{"formula": "Ca3CdSe4", "sg": "P-4m2", "xc": "ML-r2SCAN+rVV10 and r2SCAN", "polaron binding energy E_p (holes) [meV]": 80}
{"formula": "SrLaAgSe3", "sg": "Cmcm", "xc": "ML-r2SCAN+rVV10 and r2SCAN", "polaron binding energy E_p (holes) [meV]": 45}
{"formula": "Cs2AgYCl6", "sg": "P1", "xc": "ML-r2SCAN+rVV10 and r2SCAN", "polaron binding energy E_p (holes) [meV]": 155}
{"formula": "GaS2", "sg": "P-1", "xc": "ML-r2SCAN+rVV10 and r2SCAN", "polaron binding energy E_p (holes) [meV]": 66}
{"formula": "AgInHfS4", "sg": "I4cm", "xc": "ML-r2SCAN+rVV10 and r2SCAN", "polaron binding energy E_p (holes) [meV]": 44}
{"formula": "Ca4MgTe5", "sg": "R-3m", "xc": "ML-r2SCAN+rVV10 and r2SCAN", "polaron binding energy E_p (holes) [meV]": 36}
{"formula": "SrTiNi2Sb2", "sg": "I-42d", "xc": "ML-r2SCAN", "polaron binding energy E_p (holes) [meV]": 8.5}
{"formula": "PbSe2", "sg": "Pa-3", "xc": "ML-r2SCAN+rVV10 and r2SCAN", "polaron binding energy E_p (holes) [meV]": 11.0}
{"formula": "DyHO", "sg": "F-43m", "xc": "ML-r2SCAN", "polaron binding energy E_p (holes) [meV]": 202}
{"formula": "Ba2Ti4O9F2", "sg": "C2/m", "xc": "ML-r2SCAN", "polaron binding energy E_p (holes) [meV]": 414}
{"formula": "MgAs2O6", "sg": "Cm", "xc": "ML-r2SCAN", "polaron binding energy E_p (holes) [meV]": 392}
{"formula": "Y14Al7Ag2As7Se22", "sg": "P-1", "xc": "ML-r2SCAN+rVV10 and r2SCAN", "polaron binding energy E_p (holes) [meV]": 38}
{"formula": "YOF", "sg": "P21/c", "xc": "ML-r2SCAN", "polaron binding energy E_p (holes) [meV]": 396}
{"formula": "Ca2ScTaO6", "sg": "R3", "xc": "ML-r2SCAN", "polaron binding energy E_p (holes) [meV]": 375}
{"formula": "Zn2GaAlSe4", "sg": "I-42m", "xc": "ML-r2SCAN", "polaron binding energy E_p (holes) [meV]": 28}
{"formula": "La2Pt2O7", "sg": "Fd-3m", "xc": "ML-r2SCAN", "polaron binding energy E_p (holes) [meV]": 91}
{"formula": "KCd4Sn4Sb6P3", "sg": "C2", "xc": "ML-r2SCAN+rVV10 and r2SCAN", "polaron binding energy E_p (holes) [meV]": 4.4}
{"formula": "ordered Ba0.2Sr0.8Te", "sg": "C2/m", "xc": "ML-r2SCAN+rVV10 and r2SCAN", "polaron binding energy E_p (holes) [meV]": 35}
{"formula": "Ba2CdP2", "sg": "Cmc21", "xc": "ML-r2SCAN", "polaron binding energy E_p (holes) [meV]": 27.2}
{"formula": "KSnI3", "sg": "Pnma", "xc": "ML-r2SCAN+rVV10 and r2SCAN", "polaron binding energy E_p (holes) [meV]": 62}
{"formula": "Sc2VO4(PO4)", "sg": "I-4m2", "xc": "ML-r2SCAN", "polaron binding energy E_p (holes) [meV]": 392}
{"formula": "PbMg39O40", "sg": "C2/m", "xc": "ML-r2SCAN+rVV10 and r2SCAN", "polaron binding energy E_p (holes) [meV]": 395}
{"formula": "BaYV2IOF12", "sg": "P21/c", "xc": "ML-r2SCAN", "polaron binding energy E_p (holes) [meV]": 347}
{"formula": "Na2CuAs", "sg": "Cmcm", "xc": "ML-r2SCAN+rVV10 and r2SCAN", "polaron binding energy E_p (holes) [meV]": 19.3}
{"formula": "BaYAgTe2S", "sg": "Cmcm", "xc": "ML-r2SCAN+rVV10 and r2SCAN", "polaron binding energy E_p (holes) [meV]": 26.7}
{"formula": "ordered Mg0.2Cd0.8Se", "sg": "R3m", "xc": "ML-r2SCAN+rVV10 and r2SCAN", "polaron binding energy E_p (holes) [meV]": 33}
{"formula": "CaLaAgTe3", "sg": "Cmcm", "xc": "ML-r2SCAN+rVV10 and r2SCAN", "polaron binding energy E_p (holes) [meV]": 23.8}
{"formula": "Y2N2Te", "sg": "C2/c", "xc": "ML-r2SCAN", "polaron binding energy E_p (holes) [meV]": 40}
{"formula": "ZnYCuSe3", "sg": "Cmcm", "xc": "ML-r2SCAN+rVV10 and r2SCAN", "polaron binding energy E_p (holes) [meV]": 31}
{"formula": "ordered Mg0.25Zn0.75Te", "sg": "I-42m", "xc": "ML-r2SCAN", "polaron binding energy E_p (holes) [meV]": 18.3}
{"formula": "Ba4Zn4O11", "sg": "Pm", "xc": "ML-r2SCAN", "polaron binding energy E_p (holes) [meV]": 234}
{"formula": "Li2MgSiSe4", "sg": "I-42m", "xc": "ML-r2SCAN", "polaron binding energy E_p (holes) [meV]": 65}